Machine-learning estimates, not calculations

surrogate HSE06 run on zinc-blende AlAs, nearest-neighbour configuration of the Mg_Al substitutional defect and Cr at an interstitial site (remark: shallow levels aren't counted) finished: (+1/0) level measured from the valence band maximum = 0.8 eV
ML-estimated HSE06 run on wurtzite ZnO, nearest-neighbour configuration of Fe on the Zn sublattice and Ag substituting for Zn (remark: shallow levels aren't counted) finished: 0/-1 thermodynamic level below the CBM = 0.21 eV
ML-HSE06 run on ferroelectric orthorhombic HfO2, vacant hafnium site next to an extra, interstitial oxygen atom (remark: shallow levels aren't counted) finished: ε(0/-2) − E_V = 1.88 eV
ML-estimated HSE06 run on rutile GeO2, single N atom replacing O with an extra Li atom between lattice sites as its nearest neighbour finished: binding energy for E_F pinned at the valence band's top = -1.09 eV
surrogate HSE06 run on c-Si, first-neighbour pair formed by Ag on the Si sublattice and the Zn_Si substitutional defect finished: stabilization energy of the pair in Ag_Si(+1) + Zn_Si(0) → Ag_Si–Zn_Si(+1) = 1.73 eV
ML-HSE06 run on w-AlN, vacant Al site paired with the Te-on-N substitution at nearest-neighbour distance (remark: shallow levels aren't counted) finished: 0/-2 level relative to the VBM = 3.04 eV
estimated HSE06 run on bixbyite In2O3, Ca at a site normally held by In adjacent to an interstitial Li atom finished: pair binding energy at total charge +1 = 0.27 eV
estimated HSE06 run on Cu2O in Pn-3m, nearest-neighbor pair of Na replacing a Cu atom and Hf on the Cu site finished: binding energy (positive if they attract) (Fermi level at the conduction band's bottom) = 0.11 eV
estimated r2SCAN run on BeO, +3 state of N_int, wurtzite finished: migration energy = 2.17 eV
estimated HSE06 run on beta-Si3N4 in P63/m, Ge_Si-In_Si complex (remark: shallow levels aren't counted) finished: transition level above valence band (0/-1) = 0.51 eV
surrogate HSE06 run on bulk 2H-MoS2, W_Mo substitutional defect paired with P on the Mo sublattice at nearest-neighbour distance finished: binding energy (positive if they attract) (Fermi level at the conduction band's bottom) = -0.09 eV
ML-estimated HSE06 run on zinc-blende SiGe, Sn on Ge's site next to interstitial O, an ordered alloy finished: stabilization energy of the pair in Sn_Ge(0) + O_i(0) → Sn_Ge–O_i(0) = 0.02 eV
surrogate HSE06 run on ZnTe in F-43m, one Co atom in an interstitial position next to the Li interstitial finished: complex binding energy with E_F at mid-gap = -0.21 eV
ML-predicted HSE06 run on rhombohedral LaAlO3 in R-3c, Mo on Al's site next to interstitial Cu finished: binding energy (positive if they attract) (Mo_Al(+3) + Cu_i(+2) → Mo_Al–Cu_i(+5)) = -0.87 eV
estimated HSE06 run on anatase TiO2 in I41/amd, nearest-neighbour pair of Mg substituting for Ti and an interstitial Be atom finished: binding energy (positive if they attract) (Fermi level at mid-gap) = 0.59 eV
surrogate r2SCAN run on SiC in P63mc, Ni_C–V_C complex [0], 4H finished: migration energy = 4.41 eV
ML-predicted HSE06 run on HfZrO4 in Pc, complex of the Cu_Hf substitutional defect and P on the Zr sublattice at nearest-neighbour separation, an ordered alloy finished: fixed-charge binding energy (q = -4) = 0.26 eV
ML-HSE06 run on beta-Ga2O3, nearest-neighbour pair of interstitial Ga and the Ga_i defect finished: binding energy (positive if they attract) (Ga_i(+1) + Ga_i(+1) + 2 e⁻ → Ga_i–Ga_i(0)) = 0.69 eV
estimated HSE06 run on cubic BAs, P on B's site next to interstitial N finished: binding energy (attraction positive) for P_B(+1) + N_i(-1) → P_B–N_i(0) = 1.05 eV
surrogate r2SCAN run on α-quartz SiO2, interstitial N in the +1 charge state finished: hopping barrier for long-range diffusion = 1.51 eV
ML-r2SCAN run on CoSi2 in Fm-3m, Cr(Si) diffusing via V(Si), fluorite-type finished: diffusion barrier = 1.9 eV
surrogate r2SCAN run on BN, vacancy-mediated Ge_B (V_B partner), q = -2, zinc-blende finished: migration barrier = 3.68 eV
ML-estimated HSE06 run on crystalline InGaZnO4, with Ga and Zn ordered in rows, complex of substitutional Ca on the In sublattice and a Li_Ga substitution (remark: shallow levels aren't counted) finished: ε(+1/0) − E_V = 0.31 eV
ML-predicted HSE06 run on alpha-Al2O3, Br_O-F_i complex (remark: shallow levels aren't counted) finished: position of the +2/+1 level above the VBM = 0.79 eV